Estimates for ideal, clean interfaces

compound  method  remark  result
Immm Sr2PdO3(001) on Cmcm La3TaO7(110)  ML-r2SCAN+rVV10  -  work of separation per unit area 1 J m-2
ZnO (10−10)–La (111) interface  ML-r2SCAN+rVV10  this method failed a lab check: a work of adhesion's change between two substrates  interface separation energy 2.1 J m-2